Estimates for ideal, clean interfaces

surrogate r2SCAN+rVV10 run on rhombohedral TlBiS2(10-14)/cubic CsAu(100) finished: ideal work of separation = 0.6 J m-2
surrogate r2SCAN+rVV10 run on tetragonal Zr2Ni(110)/cubic Fe4N(111) finished: ideal work of separation = 4.7 J m-2
surrogate r2SCAN+rVV10 run on cubic DyH2(111)/cubic CaTe(100) (remark: this method failed a lab check: work of separation) finished: ideal work of separation = 0.7 J m-2
surrogate r2SCAN+rVV10 run on tetragonal NbPd3(001)/tetragonal Cu2ZnGeSe4(101) (remark: this method failed a lab check: work of separation) finished: ideal work of separation = 2.7 J m-2